cubic Cu (111) on a tetragonal NbP (001) substrate, lattice match 3 by ML-r2SCAN+rVV10 → work function of Cu minus that of NbP 0.7 eV
cubic ScPd3 (111) on a rhombohedral SrSn2As2 (0001) substrate by ML-r2SCAN+rVV10 → work function of ScPd3 minus that of SrSn2As2 0.8 eV
monoclinic MoTe2 (001) on a hexagonal Er (0001) substrate by ML-r2SCAN+rVV10 → work function of MoTe2 minus that of Er 1.3 eV
Pm-3m ThRh3(110) on P6/mmm YGa2(0001) by ML-r2SCAN+rVV10 → work function of ThRh3 minus that of YGa2 0.4 eV
cubic ErMg (110) on a cubic Cu (111) substrate, lattice match 2 by ML-r2SCAN+rVV10 → work function of ErMg minus that of Cu -1.1 eV
cubic Ni (100) on a cubic Rh (111) substrate by ML-r2SCAN+rVV10 → work function of Ni minus that of Rh -0.1 eV
Fd-3m PrMg2(111) on Fm-3m Cu(100), fit 2 by ML-r2SCAN+rVV10 → work function of PrMg2 minus that of Cu -1.3 eV
cubic ZrIr3 (110) on a hexagonal VP (10-10) substrate by ML-r2SCAN+rVV10 → work function of ZrIr3 minus that of VP -0.2 eV